Q: What does ML-r2SCAN+rVV10 give for amorphous Al$_{0.72}$B$_{0.18}$Ca$_{0.1}$O$_{x}$ (remark: a learned potential made the glass)?
A: The formation energy is -3.13 eV/atom.

Q: What does ML-r2SCAN+rVV10 with HSE06 band edges give for rhombohedral InSe(0001) on a cubic Cs2PtCl6(110) substrate, coincidence cell 2?
A: The valence offset (film less substrate) is 2.27 eV.

Q: What does ML-r2SCAN meta-GGA give for YPt8Cu4 (I4/mmm)?
A: The mean linear thermal expansion at 300 K is 10.3 ppm/K.

Task: estimate the ML-r2SCAN meta-GGA result for ZnIr$_{2}$Ba (R3m, rhombohedral).
Answer: estimated band gap 0.00 eV